Estimates for ideal, clean interfaces

Within ML-estimated r²SCAN+rVV10, WO$_2$(111) with a Ce(001) overlayer (remark: this method has passed no lab check, and failed one on pairs that react) is found to have an ideal work of separation (W$_{sep}$) of 2.6 J/m^2.
Within ML-estimated r²SCAN+rVV10, WC(11-20) (P-6m2) on a Ta$_5$Si$_3$(110) (I4/mcm) substrate is found to have a separation work of 4.8 J/m^2.
Pt$_5$Se$_4$(001) (P2$_1$/c) on a W(100) (Im-3m) substrate was studied in ML-estimated r²SCAN+rVV10, where its separation work equals 3.2 J/m^2.
Within ML-estimated r²SCAN+rVV10, Im-3m Nb(110) on I4/mcm KN3(112) (remark: this method failed a lab check: work of separation) is found to have a separation work of 0.8 J/m^2.
CuAu(101) (P4/mmm) on a NaBr(100) (Fm-3m) substrate was studied in ML-estimated r²SCAN+rVV10 (remark: this method failed a lab check: work of separation), where its separation work equals 0.5 J/m^2.
HfC(100) (Fm-3m) on a Mo$_3$Al$_2$C(100) (P4$_1$32) substrate was studied in ML-estimated r²SCAN+rVV10, where its separation work equals 3.2 J/m^2.
Within ML-estimated r²SCAN+rVV10, Nb(110) (Im-3m) on an Yb(100) (Fm-3m) substrate is found to have a separation work of 2.2 J/m^2.
Within ML-estimated r²SCAN+rVV10, Ibam Ba2ZnAs2(010) on Cmc21 Ag2GeS3(110) is found to have a separation work of 1.2 J/m^2.
Within ML-estimated r²SCAN+rVV10, BaF$_2$(111) with a Sr(111) overlayer (remark: this method failed a lab check: a work of adhesion's change between two substrates) is found to have an ideal work of separation (W$_{sep}$) of 0.5 J/m^2.
BaBr$_2$(001) (Pnma) on a SnWO$_4$(010) (Pnna) substrate was studied in ML-estimated r²SCAN+rVV10, where its separation work equals 0.2 J/m^2.
C2/m Nb6C5(11-1) on P63/mmc Ti(0001) was studied in ML-estimated r²SCAN+rVV10, where its separation work equals 5.1 J/m^2.
Fm-3m LaMg3(100) on Fm-3m BaO(100) was studied in ML-estimated r²SCAN+rVV10 (remark: this method failed a lab check: work of separation), where its separation work equals 1.3 J/m^2.
Within ML-estimated r²SCAN+rVV10, Pm-3m YbPd(111) on Pm-3m LaPd3(100) is found to have a separation work of 3 J/m^2.
Within ML-estimated r²SCAN+rVV10, Rh$_2$P(111) (Fm-3m) on a Sb$_2$Te(0001) (P-3m1) substrate is found to have a separation work of 1.3 J/m^2.
Within ML-estimated r²SCAN+rVV10, Im-3m Ta(110) on P-3m1 Pr2O2S(01-11) (remark: this method failed a lab check: work of separation) is found to have a separation work of 1.8 J/m^2.
Pt(001) on Ta2B(101) (CuAl2 structure) was studied in ML-estimated r²SCAN+rVV10 (remark: this method has passed no lab check, and failed one on pairs that react), where its ideal work of separation (W$_{sep}$) equals 6 J/m^2.